Estimated by a model fitted to DFT

compound	method	remark	result
Cmcm Hf3AlN(021) on Pm-3m Pd3Sn(110)	ML-estimated r²SCAN+rVV10	-	work of interfacial separation 4.18 J/m^2
TiAl$_{3}$(112)/Nb$_{3}$Te(100) interface	ML-estimated r²SCAN+rVV10	-	work of interfacial separation 3.47 J/m^2
RbTmO$_{2}$(0001)/ZnAl$_{2}$O$_{4}$(111) interface	ML-estimated r²SCAN+rVV10	-	work of interfacial separation 1.51 J/m^2
Pbcn W2C(010) on Pnnm FeAs2(010)	ML-estimated r²SCAN+rVV10	this method failed a lab check: work of separation	work of interfacial separation 2.98 J/m^2
Pm-3m VRh3(100) on I4/mcm W2B(001)	ML-estimated r²SCAN+rVV10	-	work of interfacial separation 6.7 J/m^2
LaGa$_{2}$(10-11)/PdTe$_{2}$(0001) interface	ML-estimated r²SCAN+rVV10	-	work of interfacial separation 1.41 J/m^2
I-42d CdSiAs2(101) on Pm-3m BaZrO3(100)	ML-estimated r²SCAN+rVV10	-	work of interfacial separation 0.5 J/m^2
Cu$_{2}$HgSiTe$_{4}$(110)/CuGaTe$_{2}$(110) interface	ML-estimated r²SCAN+rVV10	-	work of interfacial separation 0.68 J/m^2
SnWO$_{4}$(010)/FeP$_{2}$(010) interface	ML-estimated r²SCAN+rVV10	-	work of interfacial separation 0.81 J/m^2
film of NdScO3(100) on LaCrO3(100)	ML-estimated r²SCAN+rVV10	-	work of interfacial separation 3.22 J/m^2
Ag(001) on a Ni$_{2}$Si(101) substrate	ML-estimated r²SCAN+rVV10	this method has passed no lab check, and failed one on pairs that react	work of separation (WoS) 2.54 J/m^2
Ta(110)/CuInO$_{2}$(11-20) interface	ML-estimated r²SCAN+rVV10	this method failed a lab check: work of separation	work of interfacial separation 3.44 J/m^2
MoGe$_{2}$(001)/Pt(110) interface	ML-estimated r²SCAN+rVV10	-	work of interfacial separation 4.23 J/m^2
Nb$_{3}$S$_{4}$(10-10)/SrTiO$_{3}$(110) interface	ML-estimated r²SCAN+rVV10	this method failed a lab check: work of separation	work of interfacial separation 1.41 J/m^2
ThSe(100)/V$_{3}$B$_{4}$(110) interface	ML-estimated r²SCAN+rVV10	-	work of interfacial separation 2.62 J/m^2
Cs$_{2}$PbCl$_{6}$(110)/LiCl(100) interface	ML-estimated r²SCAN+rVV10	-	work of interfacial separation 0.21 J/m^2